Estimated by a model fitted to DFT

{"formula": "C", "sg": "Fd-3m", "case": "Cr on C's site next to N on C's site", "xc": "ML-predicted HSE", "remark": "shallow levels aren't counted", "transition level above valence band (+1/0) [eV]": 3.14}
{"formula": "ferroelectric orthorhombic HfO2", "case": "defect pair of substitutional P on the O site and a H interstitial defect", "xc": "ML-HSE", "remark": "shallow levels aren't counted", "transition level above valence band (+2/0) [eV]": 2.41}
{"formula": "4H-SiC", "case": "defect pair of a Cl interstitial defect and an O interstitial defect", "xc": "ML-estimated HSE", "binding energy (positive if they attract) (Cl_i(+1) + O_i(0) → Cl_i–O_i(+1)) [eV]": 1.21}
{"formula": "beta-Ga2O3", "case": "defect pair of substitutional Cu on the Ga site and substitutional Ti on the Ga site", "xc": "surrogate HSE", "remark": "shallow levels aren't counted", "transition level above valence band (+2/+1) [eV]": 0.21}